Surrogate-model predictions

C2/m Pt3Si(10-1) on P63/mmc Ti2InN(0001) was studied in estimated r2SCAN+rVV10, where its work of separation equals 4.93 J/m². Within estimated r2SCAN+rVV10, Rh(001) on MoB2(10−14) (rhombohedral MoB2 structure) (remark: this method has passed no lab check, and failed one on pairs that react) is found to have a work of separation of 4.49 J/m². orthorhombic PdGe(111) grown on fcc Rh(100) was studied in estimated r2SCAN+rVV10, where its work of separation equals 4.09 J/m². Within estimated r2SCAN+rVV10, cubic Ta3Al2C(110) grown on cubic BaO(100) (remark: this method failed a lab check: work of separation) is found to have a work of separation of 1.77 J/m². Within estimated r2SCAN+rVV10, hexagonal Tb(0001) grown on rhombohedral Sr2NI(0001) (remark: this method failed a lab check: work of separation) is found to have a work of separation of 0.81 J/m². Fm-3m ScS(100) on Pnma GdGaO3(001) was studied in estimated r2SCAN+rVV10 (remark: this method failed a lab check: work of separation), where its work of separation equals 1.84 J/m². R-3m Ba2NF(10-14) on P-3m1 SrMg2Sb2(0001) was studied in estimated r2SCAN+rVV10, where its work of separation equals 1.02 J/m². fcc Pd(110) grown on tetragonal PtS(101) was studied in estimated r2SCAN+rVV10 (remark: this method failed a lab check: work of separation), where its work of separation equals 2.24 J/m². Within estimated r2SCAN+rVV10, cubic RbF(100) grown on tetragonal PdS(001) is found to have a work of separation of 0.47 J/m². Within estimated r2SCAN+rVV10, cubic Ge(111) grown on orthorhombic Cs2P3(111) is found to have a work of separation of 0.51 J/m². Within estimated r2SCAN+rVV10, zinc-blende ZnTe(100) grown on stannite Cu2CdGeTe4(001) is found to have a work of separation of 0.71 J/m². B2 ErMg(110) grown on hexagonal TiB2(0001) was studied in estimated r2SCAN+rVV10, where its work of separation equals 4.26 J/m². fcc Al(100) grown on monoclinic AlWO4(20-1) was studied in estimated r2SCAN+rVV10 (remark: this method failed a lab check: work of separation), where its work of separation equals 1.46 J/m². fcc Al(110) grown on rhombohedral KSmS2(0001) was studied in estimated r2SCAN+rVV10 (remark: this method failed a lab check: work of separation), where its work of separation equals 0.2 J/m². Within estimated r2SCAN+rVV10, cubic TiC(100) grown on δ-ZnCl2(100) (remark: this method failed a lab check: work of separation) is found to have a work of separation of 0.74 J/m². R-3m RbPrSe2(10-14) on Fd-3m C(111) was studied in estimated r2SCAN+rVV10, where its work of separation equals 1.3 J/m².